Estimates, from a fitted model

Each compound, then its ML-estimated formation enthalpy [eV per atom]
SbIr5 | -0.02
Cs3SbS3 | -1.2
AlNi2 | -0.49
Ti3N4 | -1.6
CaY2O4 | -3.7
NiPd7 (Fm-3m) | -0.02
CsGaO2 (Pbca) | -2.1
HoNi1.24Cu0.76 | -0.37
Li2GeO2 | -1.9
La3As2I3O6 | -2.5
Ag1.89Cs0.1Te | -0.18
Re2B | -0.23
Ce5Co4P14 | -1.0
VMn2Au | -0.16
Ta3S4 | -1.1
Ba3AlO (Pm-3m) | -1.3
CdCu2Se2 | -0.39
BaAgTeF | -2.1
InCe | -0.58
Zr5As6 | -1.2
Na2NbVO6 | -2.5
CeCo4C3 | -0.22
BiO3Rh | -1.1
NbPO4 | -2.7